Estimates, from a fitted model

For each compound: ML-estimated longitudinal sound speed [km/s]; ML-estimated thermal conductivity [W/(m K)]; ML-estimated shear modulus [GPa]; ML-estimated highest phonon frequency [cm-1]; ML-estimated volume per atom [Å³]
BiO₇PPbZn₂: 4.0, 1.14, 30.2, 1023, 14.00
C₃CoO₄: 4.4, 4.79, 10.1, 1969, 15.54
O₅SeTe: 3.9, 3.32, 24.2, 907, 14.46
La1.92Ce0.08C2.931: 4.9, 2.77, 42.7, 1210, 17.25
Ga₂Ge₃Mg₃O₁₂: 7.2, 4.32, 77, 869, 10.28
C2/m Cr₆Si₅: 7.4, 5.1, 120, 477, 12.22
MnCo₁.₉Ni₀.₁As₂: 5.1, 4.80, 61, 306, 13.75
Ge₀.₉Bi₀.₁Te: 3.2, 1.10, 19.8, 165, 27.8